Neural-network predictions for real and hypothetical materials

Crystal	Functional	Rigid work of separation [J m-2]
1L ZrNCl in contact with Cd(101̄0)	ML-r²SCAN+rVV10	0.29